Neither calculated nor measured, every value below is a machine-learned model's estimate of what the named method would find. Some random noise has been added.

In the ML-estimated HSE06 description of a pair of adjacent defects in Al2O3 (C2/m) comprising Ni substituting for Al and the Ta interstitial, the neutral-pair binding energy (positive when the pair is more stable than its separate neutral parts) is 7.1 eV.
The ML-estimated r2SCAN prediction for the relaxed interfacial work of separation of the Mo(110)/SiO2(0001) (quartz structure) junction incorporating 1.00 ML of H (remark: not checked against measurements) is 0.01 J/m2.
Next is the first-neighbour pair formed by a single Zn interstitial and one N atom in an interstitial position in Ge (Fd-3m), where ML-estimated HSE06 puts the pair dissociation energy (energy needed to split the neutral pair into isolated neutral defects) at about 2.43 eV.
Checked the ML-estimated HSE06 binding energy (neutral pair relative to its separate neutral parts, positive if bound) for a single Co interstitial as a nearest neighbour of the H_O substitutional defect in anatase TiO2 and got 1.8 eV.
Result for a complex of one vacancy and two B and one C on adjoining lattice sites in Ge (Fd-3m) (remark: all defects neutral), ML-estimated HSE06 level, total vacancy-dopant binding energy: about 0.08 eV.
The predicted association energy (energy released on pairing, with all species neutral) for a complex of an extra Ni atom between lattice sites and an interstitial Na atom at nearest-neighbour separation in SiGe, using ML-estimated HSE06, is about 1.32 eV.
We report the ML-estimated HSE06 pair stabilization energy (energy saved by combining two neutral defects into a neutral complex) for the Al interstitial and one Cu atom in an interstitial position on neighbouring sites in Si as 0.7 eV.
With ML-estimated HSE06, the neutral-state binding energy for O at an interstitial site as a nearest neighbour of one Zn atom in an interstitial position in SiGe, ordered as zinc blende (the real alloy is random) is 0.79 eV.
Modelling an interstitial Pt atom located at the Si(111)/ZrGe (FeB type) boundary (remark: an idealized interface) with ML-estimated r2SCAN, one finds that the segregation energy (minimum dopant energy over interface sites minus its energy within the semiconductor) is about -2.4 eV.
Evaluating the work of separation after relaxation for the Bi(0001)-on-Ti-ended TiB2(0001) (aluminium diboride structure) interface carrying 3.2 atoms/nm² of N (remark: not checked against measurements) with ML-estimated r2SCAN gives 1.26 J/m².
In the case of the Na(110)/ruthenium diboride-type OsB2(110) interface with an amount of Si equivalent to 1.33 ML (remark: not checked against measurements), the relaxed separation energy per unit area from ML-estimated r2SCAN is 1.2 J/m².
If you need the pair dissociation energy (energy needed to split the neutral pair into isolated neutral defects) for one B atom in place of a host N atom paired with one N atom in an interstitial position at nearest-neighbour distance in orthorhombic Si2N2O, ML-estimated HSE06 gives about 4.4 eV.
Modelling Ga on the Mo sublattice directly beside Ti at an interstitial site in bulk 2H-MoS2 with ML-estimated HSE06, one finds that the pair binding energy (neutral charge states, negative if unbound) is about 2.42 eV.
The binding energy (neutral pair relative to its separate neutral parts, positive if bound) that ML-estimated HSE06 assigns to a complex of a single P atom replacing Zr and the Sb-on-O substitution at nearest-neighbour separation in monoclinic ZrO2 is 4.5 eV.
